Task: estimate the ML-DFT (r2SCAN) result for Ag6 Mg8 Rh2 Sr3 in I4.
Answer: optical reflectivity R at 450 nm 65 %